Estimates for ideal, clean interfaces

compound	theory	remark	result
nickel carbide (10-14) [R-3c]/TaNi2 (001) [I4/mmm]	surrogate r2SCAN+rVV10	-	work of separation (WoS) 4.4 J/m²
P63/mmc AlTi4N3(0001) on Pnma NiSi(001)	surrogate r2SCAN+rVV10	-	work of separation (WoS) 4.5 J/m²
vanadium aluminum carbide (0001) [P63/mmc]/Y3TaO7 (110) [C2221]	surrogate r2SCAN+rVV10	this method failed a lab check: work of separation	work of separation (WoS) 2.6 J/m²
V3Sn (110) [Pm-3n]/niobium triselenide (001) [P21/m]	surrogate r2SCAN+rVV10	-	work of separation (WoS) 3.7 J/m²
dinickel boride (211) [I4/mcm]/cobalt disilicide (110) [Fm-3m]	surrogate r2SCAN+rVV10	-	work of separation (WoS) 4.1 J/m²
SrHg (100) [Pm-3m]/Hf5Ge3 (10-10) [P63/mcm]	surrogate r2SCAN+rVV10	-	work of separation (WoS) 2.2 J/m²
RbLuS2 (0001) [R-3m]/barium trisulfide (101) [P-421m]	surrogate r2SCAN+rVV10	-	work of separation (WoS) 0.4 J/m²
CoSn (10-10) [P6/mmm]/potassium tetrachloropalladate(II) (111) [P4/mmm]	surrogate r2SCAN+rVV10	this method failed a lab check: work of separation	work of separation (WoS) 1.1 J/m²
calcium (111) [Fm-3m]/RbTmO2 (10-11) [R-3m]	surrogate r2SCAN+rVV10	this method failed a lab check: work of separation	work of separation (WoS) 1 J/m²
Ni3Sn4 (001) [C2/m]/strontium sulfide (100) [Fm-3m]	surrogate r2SCAN+rVV10	this method failed a lab check: work of separation	work of separation (WoS) 0.7 J/m²
niobium (100) [Im-3m]/cesium chloride (110) [Pm-3m]	surrogate r2SCAN+rVV10	this method failed a lab check: work of separation	work of separation (WoS) 0.6 J/m²
molybdenum disilicide (001) [I4/mmm]/lead (110) [Fm-3m]	surrogate r2SCAN+rVV10	-	work of separation (WoS) 1.5 J/m²
copper indium oxide (11-20) [R-3m]/SrAs (10-10) [P-62m]	surrogate r2SCAN+rVV10	-	work of separation (WoS) 1.6 J/m²
YCo5 (0001) [P6/mmm]/osmium (10-10) [P63/mmc]	surrogate r2SCAN+rVV10	-	work of separation (WoS) 5 J/m²
trivanadium silicide (100) [Pm-3n]/SiC2N4 (100) [Pn-3m]	surrogate r2SCAN+rVV10	this method failed a lab check: work of separation	work of separation (WoS) 2.3 J/m²
molybdenum disilicide (101) covered by titanium aluminide (101)	surrogate r2SCAN+rVV10	this method has passed no lab check, and failed one on pairs that react	interfacial cleavage energy 3.5 J/m²
cesium lead chloride (110) [Pm-3m]/Bi2In4S9 (100) [P21/m]	surrogate r2SCAN+rVV10	-	work of separation (WoS) 0.3 J/m²
platinum tetrafluoride (100) [Fdd2]/potassium sulfate (100) [Pnma]	surrogate r2SCAN+rVV10	-	work of separation (WoS) 1 J/m²
CuAu (101) [P4/mmm]/gallium (111) [Cmce]	surrogate r2SCAN+rVV10	-	work of separation (WoS) 2.1 J/m²
zirconium dodecaboride (111) [Fm-3m]/molybdenum diselenide (0001) [P63/mmc]	surrogate r2SCAN+rVV10	this method failed a lab check: work of separation	work of separation (WoS) 0.4 J/m²
P63/mmc Co(0001) on Pmmn RuB2(001)	surrogate r2SCAN+rVV10	-	work of separation (WoS) 3 J/m²
TaRu (111) [P4/mmm]/Sr4P2O (101) [I4/mmm]	surrogate r2SCAN+rVV10	this method failed a lab check: work of separation	work of separation (WoS) 1.9 J/m²
BiAlO3 (11-20) [R3c]/gallium nitride (10-10) [P63mc]	surrogate r2SCAN+rVV10	-	work of separation (WoS) 2.2 J/m²
Fm-3m Cu(110) on F-43m GaSb(110)	surrogate r2SCAN+rVV10	this method failed a lab check: work of separation	work of separation (WoS) 2.1 J/m²
Pmmm KAuO2(010) on I4/mmm BaO2(001)	surrogate r2SCAN+rVV10	-	work of separation (WoS) 0.2 J/m²
strontium cyanamide (11-20) [R-3m]/barium titanate (110) [P4mm]	surrogate r2SCAN+rVV10	-	work of separation (WoS) 1.1 J/m²
YNi2 (110) [Fd-3m]/copper(I) bromide (110) [F-43m]	surrogate r2SCAN+rVV10	this method failed a lab check: work of separation	work of separation (WoS) 2.1 J/m²
Ta5Ge3 (101) [I4/mcm]/molybdenum monocarbide (11-20) [P-6m2]	surrogate r2SCAN+rVV10	-	work of separation (WoS) 5.1 J/m²
BaAg2 (011) [Imma]/thorium (111) [Fm-3m]	surrogate r2SCAN+rVV10	-	work of separation (WoS) 1.4 J/m²
RuAl2 (001) [Fddd]/silicon disulfide (010) [Ibam]	surrogate r2SCAN+rVV10	-	work of separation (WoS) 0.5 J/m²
P213 FeSi(110) on I-42d ZnGeP2(110)	surrogate r2SCAN+rVV10	-	work of separation (WoS) 2.1 J/m²
rubidium chloride (100) [Fm-3m]/Sr3SiO (010) [Pnma]	surrogate r2SCAN+rVV10	-	work of separation (WoS) 0.4 J/m²